Calculated results with some random noise added

{"compound": "alpha-Al2O3", "system": "substitutional F on the O sublattice beside a F atom occupying an O site", "method": "approximate HSE06", "binding energy of the +2 complex [eV]": -0.3}
{"compound": "silicon", "system": "B on Si's site next to interstitial Ni", "method": "approximate HSE06", "binding energy (positive if they attract) (B_Si(-1) + Ni_i(0) → B_Si–Ni_i(-1)) [eV]": 0.03}
{"compound": "α-quartz SiO2", "system": "Li_i interstitial beside Zr on the Si site", "method": "approximate HSE06", "remark": "the host may rearrange around Zr_Si–Li_i(-1); the host may rearrange around Li_i(-1)", "binding energy for Zr_Si(0) + Li_i(-1) → Zr_Si–Li_i(-1) [eV]": 0.98}
{"compound": "monoclinic ZrO2", "system": "Sc substituting for Zr beside N on the O site", "method": "approximate HSE06", "remark": "N_O–Sc_Zr(+4) may not be converged; the host may rearrange around Sc_Zr(+1)", "equilibrium binding energy at the host's own trapped hole's level [eV]": 1.02}
{"compound": "monoclinic HfO2", "system": "Nb occupying one Hf site with a single S atom replacing O as its nearest neighbour", "method": "approximate HSE06", "remark": "a level of Nb_Hf–S_O may be missing", "energy released by the reaction Nb_Hf(-1) + S_O(0) → Nb_Hf–S_O(-1) [eV]": 0.34}
{"compound": "tetragonal SrTiO3", "system": "Al_Ti-Na_Sr pair", "method": "approximate HSE06", "remark": "sensitive to the host's soft mode; the perfect host can distort, which the reference lacks; the host may rearrange around Al_Ti–Na_Sr(0)", "neutral-state association energy [eV]": 0.38}
{"compound": "Si2N2O", "space_group": "Cmc21", "system": "Al on Si's site next to O on N's site", "method": "approximate HSE06", "fixed-charge binding energy (q = +1) [eV]": 0.74}
{"compound": "bixbyite Sc2O3", "system": "N_O-V_Sc complex", "method": "approximate HSE06", "binding energy (positive if they attract) (Fermi level at the conduction band's bottom) [eV]": -1.33}
{"compound": "HfZrO4", "space_group": "Pc", "system": "substitutional Al on the Hf site next to substitutional La on the Zr site, an ordered alloy", "method": "approximate HSE06", "remark": "Al_Hf–La_Zr(0) can rearrange into a lower defect; the host may rearrange around Al_Hf–La_Zr(0); Al_Hf–La_Zr can rearrange into a lower defect", "fixed-charge binding energy (q = 0) [eV]": 1.47}
{"compound": "zinc-blende GaP", "system": "nitrogen substituting for phosphorus next to a V_Ga vacancy", "method": "approximate HSE06", "remark": "N_P–v_Ga can rearrange into a lower defect; v_Ga can rearrange into a lower defect", "binding energy with pair and constituents neutral [eV]": 0.64}
{"compound": "zincite (ZnO)", "system": "complex of Na in place of one Zn atom and a S atom occupying an O site", "method": "approximate HSE06", "remark": "Na_Zn–S_O(+5) can rearrange into a lower defect; the host may rearrange around Na_Zn–S_O(+5); Na_Zn–S_O(+5) may not be converged; a level of Na_Zn may be missing; the host may rearrange around S_O(+2)", "binding energy (positive if they attract) (Na_Zn(-1) + S_O(+2) + 4 h⁺ → Na_Zn–S_O(+5)) [eV]": 4.31}
{"compound": "w-AlN", "system": "Ca on the Al site next to Zn at an Al site", "method": "approximate HSE06", "association energy for Ca_Al(0) + Zn_Al(-1) → Ca_Al–Zn_Al(-1) [eV]": 0.65}
{"compound": "cuprite Cu2O", "system": "Cl on O's site next to N on O's site", "method": "approximate HSE06", "remark": "Cl_O–N_O can rearrange into a lower defect", "equilibrium binding energy at the valence band's top [eV]": 0.72}
{"compound": "ZB InP", "system": "Zn occupying one In site with Mg substituting for In as its nearest neighbour", "method": "approximate HSE06", "neutral complex dissociation energy [eV]": -0.08}
{"compound": "2H-MoS2", "space_group": "P63/mmc", "system": "complex of a single Se atom replacing S and substitutional N on the S site at nearest-neighbour separation", "method": "approximate HSE06", "remark": "N_S–Se_S(-1) has its parts in two layers", "binding energy associated with N_S(-1) + Se_S(0) → N_S–Se_S(-1) [eV]": 0.17}
{"compound": "rock-salt MgO", "system": "Sc on Mg's site next to a vacancy of O", "method": "approximate HSE06", "binding energy of the neutral pair [eV]": 0.71}
{"compound": "4H-SiC", "space_group": "P63mc", "system": "nearest-neighbour configuration of Be on the Si sublattice and interstitial F", "method": "approximate HSE06", "remark": "Be_Si–F_i can rearrange into a lower defect", "binding energy (positive if they attract) (Be_Si(-2) + F_i(-1) → Be_Si–F_i(-3)) [eV]": -1.25}
{"compound": "quartz-type GeO2", "system": "Hf on Ge's site next to P on Ge's site", "method": "approximate HSE06", "complex binding energy with E_F at the host's own trapped hole's level [eV]": 0.07}
{"compound": "rutile SnO2", "system": "single Ta atom replacing Sn and Sb at a site normally held by Sn side by side", "method": "approximate HSE06", "binding energy in the neutral charge state [eV]": -0.04}
{"compound": "diamond", "system": "complex of substitutional Be on the C site and substitutional B on the C site at nearest-neighbour separation", "method": "approximate HSE06", "binding energy associated with B_C(-1) + Be_C(+1) → B_C–Be_C(0) [eV]": 1.21}
{"compound": "zinc-blende GaAs", "space_group": "F-43m", "system": "Ga_As-Se_As complex", "method": "approximate HSE06", "binding energy (positive if they attract) (Ga_As(0) + Se_As(+1) → Ga_As–Se_As(+1)) [eV]": 0.1}
{"compound": "litharge-type SnO", "system": "vacancy of Sn next to a vacancy of Sn", "method": "approximate HSE06", "remark": "v_Sn–v_Sn(-4) may not be converged", "pair binding energy at total charge -4 [eV]": -0.34}
{"compound": "h-BN", "space_group": "P63/mmc", "system": "nearest-neighbor pair of a missing N atom and Si in place of one B atom", "method": "approximate HSE06", "remark": "Si_B–v_N(0) has rearranged away from the named sites", "binding energy in the neutral charge state [eV]": 3.75}
{"compound": "wurtzite GaN", "system": "Li_Ga-F_i complex", "method": "approximate HSE06", "remark": "Li_Ga–F_i can rearrange into a lower defect; F_i can rearrange into a lower defect", "binding energy for E_F pinned at mid-gap [eV]": 0.62}
{"compound": "zinc-blende SiGe", "space_group": "F-43m", "system": "V_Ge-O_i pair, an ordered alloy", "method": "approximate HSE06", "remark": "v_Ge–O_i can rearrange into a lower defect; v_Ge(0) can rearrange into a lower defect", "binding energy (attraction positive) for v_Ge(0) + O_i(0) → v_Ge–O_i(0) [eV]": 2.85}
{"compound": "β-Ga2O3", "system": "H_i defect directly beside Fe substituting for Ga", "method": "approximate HSE06", "pair binding energy for a Fermi level at the conduction band's bottom [eV]": 0.8}
{"compound": "bixbyite In2O3", "system": "F occupying one O site immediately neighbouring one F atom in place of a host O atom", "method": "approximate HSE06", "complex binding energy with E_F at the host's own trapped hole's level [eV]": -0.11}
{"compound": "cubic BAs", "space_group": "F-43m", "system": "As substituting for B and C substituting for As on neighbouring sites", "method": "approximate HSE06", "remark": "As_B–C_As(+1) can rearrange into a lower defect; As_B–C_As can rearrange into a lower defect", "pair binding energy at total charge +1 [eV]": 1.72}